| crystal | space group | system | functional | result |
|---|---|---|---|---|
| LaC2BrO6 | C2/c | at 300 K | ML-DFT (r2SCAN) | phonon frequency at which cumulative κ<sub>lat</sub> reaches 50% of the total 49.2 cm⁻¹ |
| TiFe5Ga4 | P4/mmm | - | ML-DFT (r2SCAN) | V/N 13.0 Å^3/atom |